Estimates from a network trained on simulations for known or invented materials.

When a (310)-oriented surface of Ti<sub>3</sub>InBi (space group No. 221) is calculated with ML-GGA-PBEsol, the surface energy is 1.3 J/m2.